{"compound": "In0.125Ga0.875N/Al0.5625Ga0.4375N on ZnO(0001)", "method": "ML-HSE06 with spin–orbit coupling", "remark": "this method failed a lab check", "valence-band edge of In₀.₁₂₅Ga₀.₈₇₅N above that of Al₀.₅₆₂₅Ga₀.₄₃₇₅N [eV]": 0.36}
{"compound": "tetragonal AlZnCd₂Ni₃Hg", "space_group": "I4̄m2", "method": "ML-r2SCAN", "shear modulus of elasticity [GPa]": 33.3}
{"compound": "hexagonal Co₄BIr₄Rh", "space_group": "P6/mmm", "method": "ML-r2SCAN", "shear modulus of elasticity [GPa]": 119}
{"compound": "rhombohedral ordered GeTe₀.₅S₀.₅", "space_group": "R3m", "system": "Ga at the Ge position (GaGe)", "method": "ML-r2SCAN+rVV10 with HSE06 band edges", "remark": "further charges may be stable", "acceptor level (0/1-) above Ev [eV]": 0.04}
{"compound": "Pt3Ag on amorphous HfO2", "method": "ML-r2SCAN", "remark": "a learned potential made the glass; this method failed a lab check", "effective metal work function [eV]": 4.72}
{"compound": "orthorhombic Mg₁₄NiCrO₁₆", "space_group": "Pmmm", "system": "(110) facet", "method": "ML-r2SCAN+U", "E_surf [J m⁻²]": 1.08}
{"compound": "a-Al-Zr-Si-O (cation ratio Al:Zr:Si = 73:14:13)", "method": "ML-r2SCAN", "remark": "a learned potential made the glass", "zero-frequency dielectric constant": 9.6}
{"compound": "amorphous Fe59P27Ni14", "method": "ML-r2SCAN", "remark": "a learned potential made the glass", "energy of formation from the elements [eV/atom]": -0.19}
{"compound": "YB₂(101̄1)–Mg(0001) interface", "method": "ML-r2SCAN+rVV10", "remark": "this method failed a lab check", "interface separation energy [J m⁻²]": 1.70}
{"compound": "orthorhombic NiBi₂O₆", "space_group": "Pbam", "method": "ML-r2SCAN", "shear modulus of elasticity [GPa]": 60}
{"compound": "orthorhombic NaBa₂LaSe₄", "space_group": "Imma", "system": "(001) facet", "method": "ML-r2SCAN", "valence band maximum below the vacuum level [eV]": 4.48}
{"compound": "Pca21 ZrO2(210) on R-3m NaHoS2(0001)", "method": "ML-r2SCAN+rVV10 with HSE06 band edges", "remark": "4f levels left out", "valence-band edge of ZrO₂ above that of NaHoS₂ [eV]": -2.12}
{"compound": "trigonal BaCu₂O₃", "space_group": "P3m1", "method": "ML-r2SCAN and HSE06", "high-frequency dielectric constant ε∞": 4.59}
{"compound": "trigonal Rb₄Ca₃SnF₁₂", "space_group": "P3", "method": "ML-r2SCAN", "high-frequency dielectric constant ε∞": 2.30}
{"compound": "orthorhombic PrNiSi₃", "space_group": "Cmmm", "system": "(131) facet", "method": "ML-r2SCAN", "r2SCAN-calculated adsorption energy E_ads for OH [eV]": -1.46}
{"compound": "monoclinic Sc₂PtAu₂", "space_group": "C2/m", "method": "ML-r2SCAN", "shear modulus of elasticity [GPa]": 40.0}